Machine-learning estimates, not calculations

hexagonal La2O3 in P-3m1, nearest-neighbor pair of a Si atom occupying a La site and K substituting for La by ML-estimated HSE06 => binding energy (positive if they attract) (K_La(0) + Si_La(+1) → K_La–Si_La(+1)) 0.9 eV
4H-SiC, first-neighbour pair formed by K occupying one Si site and one N atom in an interstitial position by ML-estimated HSE06 => fixed-charge binding energy for K_Si(+1) + N_i(+1) → K_Si–N_i(+2) 1.36 eV
α-Al2O3 in R-3c, vacancy of Al next to interstitial Cu by ML-estimated HSE06 => binding energy (positive if they attract) (Fermi level at mid-gap) 2.83 eV
diamond cubic Si in Fd-3m, complex of Li in place of one Si atom and a Cu_i interstitial by ML-estimated HSE06 => fixed-charge binding energy for Li_Si(-1) + Cu_i(+1) → Li_Si–Cu_i(0) 1.21 eV
crystalline InGaZnO4, with Ga and Zn ordered in rows, 1NN complex of substitutional Be on the In site with As substituting for Ga by estimated HSE06 => complex binding energy, As_Ga(+2) + Be_In(-1) → As_Ga–Be_In(+1) 0.77 eV
β-Si3N4 in P63/m, single K interstitial and the V_Si defect side by side by estimated HSE06 => fixed-charge binding energy for v_Si(-2) + K_i(+1) → v_Si–K_i(-1) 3.28 eV
cubic BN, Ca at a site normally held by B immediately neighbouring Cu substituting for B by ML-HSE06 => stabilization energy of the pair in Ca_B(0) + Cu_B(0) → Ca_B–Cu_B(0) 1.22 eV
monoclinic ZrO2 in P21/c, Ba on Zr's site next to interstitial Fe by surrogate HSE06 => binding energy, neutral complex from neutral partners 4.09 eV
rutile SnO2 in P42/mnm, Ge_Sn substitutional defect paired with a single Zn atom replacing Sn at nearest-neighbour distance by surrogate HSE06 => complex binding energy, Ge_Sn(0) + Zn_Sn(+1) → Ge_Sn–Zn_Sn(+1) 0.39 eV
C in Fd-3m, Ca on C's site next to interstitial vanadium (V, which isn't a vacancy) by ML-predicted HSE06 => E_b for E_F at midgap (positive if bound) 4.83 eV
hafnon, HfSiO4, Lu on Si's site next to Ta on Si's site by estimated HSE06 => binding energy of the 0 complex 0.39 eV
2H-MoS2, O_S substitutional defect in the first coordination shell of the Cl-on-S substitution by estimated HSE06 => binding energy with the Fermi level at the conduction band's bottom 0.17 eV
rutile TiO2 in P42/mnm, B_Ti-P_O pair by ML-predicted HSE06 => binding energy for B_Ti(-1) + P_O(+5) → B_Ti–P_O(+4) 2.39 eV
α-quartz GeO2, lithium in place of one germanium atom beside fluorine on the oxygen site by ML-estimated HSE06 => energy lowering upon pairing, F_O(+1) + Li_Ge(-2) → F_O–Li_Ge(-1) 3.06 eV
ZrSiO4 in I41/amd, nearest-neighbor pair of Mo at a Zr site and Al replacing a Si atom by surrogate HSE06 => fixed-charge binding energy (q = -1) 0.14 eV
β-Ga2O3, first-neighbour pair formed by Mo occupying one Ga site and a single P atom replacing O by estimated HSE06 => reaction energy gain for Mo_Ga(+2) + P_O(+5) → Mo_Ga–P_O(+7) -2.28 eV
wurtzite GaN, Cl_N-Sc_Ga complex by estimated HSE06 => binding energy evaluated at mid-gap 0.18 eV
zinc-blende ZnSe in F-43m, nearest-neighbour pair of one Ta atom in place of a host Zn atom and the N_i defect by surrogate HSE06 => charge-conserving binding energy for Ta_Zn(+1) + N_i(-1) → Ta_Zn–N_i(0) 1 eV
monoclinic HfO2, nearest-neighbor pair of a F_O substitution and an As_O substitution by ML-HSE06 => binding energy of the +6 complex -0.76 eV
rock-salt MgO, nearest-neighbor pair of interstitial Mn and the Mg vacancy by surrogate HSE06 => charge-conserving binding energy for v_Mg(-1) + Mn_i(+4) → v_Mg–Mn_i(+3) 4.23 eV
wurtzite AlN, Ca on Al's site next to In on Al's site by ML-estimated HSE06 => pair binding energy at total charge +1 -0.02 eV
bixbyite In2O3, W_In-N_i pair by ML-HSE06 => complex binding energy for total charge +4 -0.83 eV
Si2N2O in Cmc21, La replacing a Si atom beside B at a Si site by ML-predicted HSE06 => energy gain upon B_Si(0) + La_Si(0) → B_Si–La_Si(0) 1.63 eV
cubic Y2O3 in Ia-3, Ca on Y's site next to In on Y's site by surrogate HSE06 => fixed-charge binding energy for Ca_Y(-1) + In_Y(-1) → Ca_Y–In_Y(-2) -0.16 eV
bulk 2H-WS2, Ta_W substitutional defect and interstitial W side by side by ML-estimated HSE06 => binding energy at E_F = the valence band's top 1.34 eV
zinc-blende SiGe, extra Fe atom between lattice sites as a nearest neighbour of the As-on-Si substitution, an ordered alloy by ML-predicted HSE06 => binding energy of the +1 complex 0.03 eV
wurtzite ZnO in P63mc, Cl at an O site next to a Sc_Zn substitution by estimated HSE06 => charge-neutral pair binding energy -0.75 eV
alpha-quartz SiO2 in P3221, Zn on the Si sublattice and the Al_Si substitutional defect side by side by estimated HSE06 => pair binding energy for a Fermi level at mid-gap -1.45 eV
Hf0.5Zr0.5O2 in hafnia's polar orthorhombic form, with Hf and Zr in alternate (001) planes, Cd_Zr substitutional defect next to B occupying one Hf site by ML-estimated HSE06 => binding energy of the +1 complex 1.45 eV
zinc-blende GaAs, Zr_Ga-Cu_i complex by ML-HSE06 => neutral-state association energy 0.69 eV